Q: What does ML-r2SCAN give for V_Y× in YCdScS4 (Imma) (Y-rich)?
A: The formation energy is 9.75 eV.

Q: What does ML-r2SCAN give for V_O× in Zn2Ta2O7 (Cmcm) (O-rich)?
A: The formation energy is 5.02 eV.

Q: What does ML-r2SCAN give for V_Nb× in MgNbRh2 (I4/mmm) (Nb-rich)?
A: The formation energy is 1.94 eV.

Q: What does ML-r2SCAN give for V_N× in Hf6N5 (C2/m) (N-rich)?
A: The formation energy is 3.55 eV.

Task: estimate the ML-r2SCAN result for Vac_O× in Ni3V2O8 (Pmmm) (O-rich).
Answer: formation energy 4.48 eV

Q: What does ML-r2SCAN+U give for V_O× in HoSnO4 (I4122) (O-rich)?
A: The formation energy is 0.33 eV.

Q: What does ML-r2SCAN give for V_Hf× in BaHfTe3 (P1) (Hf-rich)?
A: The formation energy is 3.77 eV.

Task: estimate the ML-r2SCAN result for V_Mn× in Mn7Co4As5Pd14 (Imm2) (Mn-rich).
Answer: formation energy 1.35 eV